Neural-network predictions for possibly hypothetical materials (not simulated directly).

ML-r²SCAN with HSE06 band edges gives the Zr6FeAl2–Si (001) interface, with interfacial Sb (remark: this method failed a lab check) an electron barrier height of 0.27 eV.
ML-r²SCAN with HSE06 band edges gives the VP4–CdTe (001) interface (remark: this method failed a lab check) an electron barrier height of 0.56 eV.